A fitted model's guesses for materials that may not exist (not calculations)

Calculations on tetragonal Ba5GaI4 (I4/m, no. 87) with ML-r²SCAN+rVV10 yield a modulus of rigidity of 11.3 GPa. With ML-r2SCAN, we obtain for a (010) slab of orthorhombic MnTe2 (Pnnm, no. 58) a work function Φ of 4.93 eV. Calculations on Pm-3m KTaO3(110) on P-4m2 AlInAs2(100) [zincblende (110)] with ML-r²SCAN+rVV10 with HSE06 band edges yield a valence-band offset (KTaO3 minus AlInAs2) of -3.66 eV. Calculations on a TaN (110) contact to BiOI monolayer with ML-r²SCAN+rVV10 yield a work of separation without relaxation of 1.20 J/m^2. With ML-r2SCAN, we obtain for the CaBi2–ZnO (000-1) interface a specific interface energy γ_i of -1.38 J/m^2. With ML-r²SCAN+rVV10 with HSE06 band edges, we obtain for Pnma SnS(100) on R-3 CaSnO3(0001), fit 2 a valence-band offset (SnS minus CaSnO3) of 2.59 eV. Calculations on the Nb2Se–β-Ga2O3 (001) interface with ML-r2SCAN yield a specific interface energy γ_i of -0.44 J/m^2. Calculations on N vacancy in ZnN2 (P43212) with ML-r²SCAN with HSE06 band edges (remark: further charges may be stable) yield a charge-state transition level (-1/0) referenced to the VBM of 2.54 eV. Calculations on glassy Ga0.51Ta0.49O1.99 with ML-r²SCAN+rVV10 (remark: a learned potential made the glass) yield a mass density (ρ) of 6.49 g cm⁻³. With ML-r2SCAN, we obtain for a (0001) slab of trigonal NaB3S (P-3m1, no. 164) a surface energy σ of 0.68 J/m^2. Calculations on LaTi4Sb5 (Immm) with ML-PBEsol yield an electron-phonon resistivity at 300 K of 78 μΩ cm. Calculations on the polar orthorhombic hafnia-structured ZrO2 (100)/Al3Sc (111) interface with ML-r²SCAN+rVV10 with HSE06 band edges yield an electron barrier height of 1.16 eV.